Calculated results with some random noise added

1. HfO2 in Pca21, H migration by the interstitial mechanism, polar orthorhombic, charge -1: approximate r2SCAN migration barrier (along [1 0 0]) 0.02 eV
2. diamond-cubic C in Fd-3m, interstitial lithium (Li_i) diffusion, charge state +1: approximate HSE06 migration barrier (in all three dimensions) 2.37 eV
3. hexagonal BN in P63/mmc, interstitial arsenic (As_i) diffusion, charge state +1, unpaired electrons: 2: approximate r2SCAN migration barrier (within the (0 0 1) plane) 0.05 eV
4. rutile TiO2 in P42/mnm, migration of the Sc_Ti–V_Ti pair, charge state -5: approximate r2SCAN (remark: The guest and the vacancy have formal charges of one sign, so they may repel, and be kept together only by the definition) migration barrier (in all three dimensions) 2.01 eV
5. zircon-type HfSiO4 in I41/amd, interstitial sodium (Na_i) diffusion, charge state +1: approximate HSE06 migration barrier (along [0 0 1]) 0.29 eV
6. ZnO, interstitial palladium (Pd_i) diffusion, charge state 0: approximate HSE06 migration barrier (in all three dimensions) 0.67 eV
7. Ge in Fd-3m, H migration by the interstitial mechanism, diamond-cubic, charge +1: approximate HSE06 migration barrier (in all three dimensions) 0.79 eV
8. ZnS in F-43m, Al migration by the vacancy mechanism, zinc-blende, on Zn's site, paired with a vacancy of Zn, charge -1: approximate r2SCAN migration barrier (in all three dimensions) 1.82 eV
9. Al in Fm-3m, Ge migration by the vacancy mechanism, fcc, on Al's site, paired with a vacancy of Al: approximate r2SCAN migration barrier (in all three dimensions) 1.14 eV
10. θ-Al2O3 in C2/m, migration of the N_O–V_O pair, charge state -1: approximate r2SCAN (remark: At the highest saddle the closed shell isn't the lowest electronic state) migration barrier (along [0 1 0]) 3.97 eV
11. fluorite-type NiSi2 in Fm-3m, migration of the Co_Ni–V_Ni pair: approximate r2SCAN (remark: The final single points moved r2SCAN's barrier by +0.30 eV, so it depends on the k-points, or on which electronic state a run finds; In r2SCAN the search met a form with two or more host atoms on other elements' sites, 2.0 eV under the path's top; The r2SCAN search in 96 sites also met a path whose top is at only about 3.0 eV) migration barrier (in all three dimensions) 4.11 eV
12. ZrO2 in P21/c, Zn migration by the interstitial mechanism, monoclinic, charge 0: approximate HSE06 migration barrier (at least along [0 1 0]) 2.71 eV